Surrogate-model predictions

Crystal, Functional, Remark, Work of separation [J/m²]
cubic TiRu(110) on tetragonal Bi2O2Se(103), surrogate r²SCAN+rVV10, this method failed a lab check: work of separation, 2.92
cubic InP(110) on rhombohedral CuAlO2(01-12), surrogate r²SCAN+rVV10, -, 0.83
tetragonal Co2B(101) on rhombohedral AlF3(10-14), surrogate r²SCAN+rVV10, this method failed a lab check: work of separation, 0.86
cubic LuRh2(111) on orthorhombic ScGe2(010), surrogate r²SCAN+rVV10, -, 3.85
B2 PrMg(110) on rhombohedral Ga2O3(01-12), surrogate r²SCAN+rVV10, this method failed a lab check: work of separation, 2.35
CsCl-type ThTe(110) on cubic NiAl(110), surrogate r²SCAN+rVV10, -, 2.1
monoclinic Hf2Te(100) on rhombohedral CdCl2(0001), surrogate r²SCAN+rVV10, this method failed a lab check: work of separation, 0.44
Cmcm Hf3AlN(001) on P-6m2 LiPd(10-10), surrogate r²SCAN+rVV10, -, 3.67
cubic Fe4N(100) on tetragonal ZrO2(100), surrogate r²SCAN+rVV10, this method failed a lab check: work of separation, 2.36
P42/mnm CrO2(110) on P6/mmm FeSn(10-10), surrogate r²SCAN+rVV10, -, 1.3
cubic LaTe(100) on hexagonal Tb(0001), surrogate r²SCAN+rVV10, -, 1.29
bcc Li(100) on cubic RhSi(100), surrogate r²SCAN+rVV10, -, 2.15
tetragonal SrNb4O6(001) on α-V3S(110), surrogate r²SCAN+rVV10, -, 1.82
Zn(0001) on top of Y2Si2O7(111) (thortveitite structure), surrogate r²SCAN+rVV10, this method failed a lab check: a work of adhesion's change between two substrates, 0.6
B2 ErMg(100) on tetragonal Hf2Ge(112), surrogate r²SCAN+rVV10, -, 2.79
tetragonal NbP(101) on trigonal La2O3(0001), surrogate r²SCAN+rVV10, this method failed a lab check: work of separation, 1.51